Crystal, Space group, Case, Method, Remark, Result
amorphous Nb37Ta32Ge20Hf11 oxide, -, -, ML-r2SCAN+rVV10, a learned potential made the glass, energy of formation from the elements -2.8 eV/atom
CaLaMgTaO6, P21, -, ML-r2SCANh, -, optical permittivity ε_opt 4.0
Al (001) coating on Mg-terminated cubic perovskite-type KMgF₃ (001), -, -, ML-r2SCAN+rVV10, this method failed a lab check, work of separation (WoS) 0.4 J m-2
amorphous Zn73Sn17In10 oxide, -, -, ML-r2SCAN+rVV10, a learned potential made the glass, ρ 6.0 g/cm^3
Zr5MoW2O19, P-1, -, ML-r2SCAN, -, ΔH_f -3.0 eV/atom
trizinc divanadate, P2₁, -, ML-r2SCAN+U, -, bulk elastic modulus 87 GPa
Hf₃CoB₃, Immm, (011) face, ML-r2SCAN, -, electron work function 3.6 eV
HfZr3Sc6N9, Pmm2, -, ML-r2SCAN, -, electron-phonon resistivity at 300 K 19 uOhm cm
Sr₃Sn₂O₇, I4/mmm, "(001) face, from the bulk band edges", ML-r2SCAN, -, E_vac − E_VBM 4.7 eV
Y₃MnGaS₇, P6₃, -, ML-r2SCAN, -, predicted band gap 1.9 eV
Ca₂Cu₃AgSn₄, P-4m2, -, ML-r2SCAN, -, predicted band gap 0.0 eV
"melt-quenched amorphous arsenic-antimony-selenium-sulfur (49 at.% As, 20 at.% Sb, 7 at.% Se and 24 at.% S)", -, -, ML-r2SCAN+D3, a learned potential made the glass, form. energy 0.0 eV/atom
BiCd₂VO₆, Cmc2₁, (100) face, ML-r2SCAN+rVV10, -, E_vac − E_VBM 6.7 eV
Fm-3m TaN(100) on Pmn21 Cu2ZnSiS4(110), -, -, ML-r2SCAN+rVV10 with HSE06 band edges, this method failed a lab check, Φ_Bn 0.9 eV
amorphous B61Si28Y11 oxynitride with 50% N, -, -, ML-r2SCAN, a learned potential made the glass, static dielectric constant 6.7
W₁₁Ga₄, P4₂/mnm, (310) face, ML-r2SCAN, -, electron work function 4.5 eV
LaThSiO₄N, P2₁/c, -, ML-r2SCAN, -, predicted band gap 3.7 eV
amorphous Zr72Nb18La10 oxide, -, -, ML-r2SCAN+rVV10, a learned potential made the glass, Young's modulus (Y) 122 GPa
SrIrZnAl, R3m, -, ML-r2SCAN, -, plasma energy 4.8 eV
cubic diamond (carbon), -, point defect S_{C}, "an ML model of the study of a defect (r2SCAN, against HSE06's band edges)", further charges may be stable, E_f(defect) at E_F = (E_V + E_C)/2 for the most favorable chemical potentials 6.4 eV
amorphous C48Ti30Si15P7 oxide, -, -, ML-r2SCAN with HSE06's shift, a learned potential made the glass; this method failed a lab check, predicted Tauc gap 4.4 eV
NbW₃Mo₄, Pmmm, -, ML-r2SCAN, -, shear modulus μ 132 GPa
Ba₄Rh₂CuGa, P-6m2, -, ML-r2SCAN+rVV10, -, bulk elastic modulus 20 GPa
Mo8H22Al2F2N2O8P2, P-1, -, ML-r2SCAN+rVV10, -, shear modulus μ 18 GPa
Au3Zn5, Cmmm, (131) surface, ML-r2SCAN, -, surface energy per unit area 0.9 J m-2
C₁₀H₁₆N₆F₄S, P-1, -, ML-HSE06, -, predicted band gap 4.3 eV
CsK₂Ho(PO₄)₂, P-3m1, point defect Zr_{Ho}, ML-HSE06, further charges may be stable; 4f levels left out, transition level ε(0/+) measured from the VBM 5.1 eV
interface between YSi and Ge (111), -, -, ML-r2SCAN with HSE06 band edges, this method failed a lab check, Φ_Bn 0.5 eV
Ti₄ZnC₃, P6₃/mmc, -, "ML-r2SCAN, quasi-harmonic to first order", -, mean linear thermal expansion coefficient at room temperature from r2SCAN 7 ×10⁻⁶ K⁻¹
Nd2B2C2TeS, P4/mmm, -, ML-r2SCAN+rVV10, -, shear modulus μ 59 GPa
FeNi₃ (100) contact to ZnF₂ (110), -, -, ML-r2SCAN+rVV10 with HSE06 band edges, this method failed a lab check, Φ_Bn 1.6 eV
melt-quenched amorphous Nb₂₃.₆₆Ga₆.₁₄Ca₀.₉₂O₆₉.₂₈, -, -, ML-r2SCAN+rVV10, a learned potential made the glass, energy of formation from the elements -2.7 eV/atom